A fitted model's guesses

Task: estimate the ML-DFT-r2SCAN result for lutetium bismuthide in contact with a-HfO2 (remark: a learned potential made the glass).
Answer: work of adhesion Wad for rigid separation 2.08 J/m²

Q: What does ML-HSE06 with spin–orbit coupling give for the Si1−xGex (x = 0.15625)–germanium heterointerface on InP(001) (remark: this method failed a lab check)?
A: The valence band offset Ev(first layer) − Ev(second layer) is -0.43 eV.

Task: estimate the ML-r²SCANh result for Ba1 O10 W3 in P21/c, No. 14.
Answer: optical dielectric constant 4.16

Task: estimate the ML-DFT-r2SCAN result for O40 Si7 Sn1 Zn16 in Cm, No. 8.
Answer: bulk modulus B0 97 GPa